ML estimates (not calculations)

formula, space group, theory, formation enthalpy [eV/atom]
NiB3, P63/mmc, ML-DFT (r2SCAN), 0.08